# Machine-learning estimates for known or invented materials (not calculations)

When Y2AlB2 (F-43m) is calculated with ML-r2SCAN, the E_form is -0.35 eV atom⁻¹.
We ran ML-r2SCAN on Zn8GaFe2Hg2Pt11 (R-3m) and found that its E_form is -0.43 eV atom⁻¹.
We ran ML-r2SCAN on V3W3Sn2 (P6/mmm) and found that its E_form is 0.07 eV atom⁻¹.
We ran ML-r2SCAN on Cu2Ge(VO4)2(OH)2·4H2O (P2_1/c) and found that its E_form is -1.45 eV atom⁻¹.
We ran ML-r2SCAN+rVV10 on Sc3GeTe2 (Immm) and found that its E_form is -1.26 eV atom⁻¹.
When PdCuSb6 (C2/m) is calculated with ML-r2SCAN+rVV10, the E_form is -0.07 eV atom⁻¹.
When FrK3S2 (C2) is calculated with ML-r2SCAN, the E_form is -1.21 eV atom⁻¹.
When Co3Ni4Sb3 (P-1) is calculated with ML-r2SCAN, the E_form is 0.02 eV atom⁻¹.
When Rb2Ni(CN)4·3H2O (P-1) is calculated with ML-r2SCAN+rVV10, the E_form is -0.59 eV atom⁻¹.
When Li6Er(BO3)3 (P21/c) is calculated with ML-r2SCAN, the E_form is -2.71 eV atom⁻¹.
When SrAg3Mn9 (C2/m) is calculated with ML-r2SCAN, the E_form is 0.05 eV atom⁻¹.
We ran ML-r2SCAN+rVV10 on NaZn3Te6 (P-3m1) and found that its E_form is -0.36 eV atom⁻¹.